Machine-learning estimates, not calculations

{"formula": "Ba₅Sb₄(100) [Cmce]/RbCl(100) [Fm3̄m] junction", "xc": "ML-predicted r2SCAN+rVV10", "work of separation W_sep [J/m^2]": 0.3}
{"formula": "Y₄C₅(010) [Pbam]/CuMnAs(001) [P4/nmm] junction", "xc": "ML-predicted r2SCAN+rVV10", "work of separation W_sep [J/m^2]": 2.58}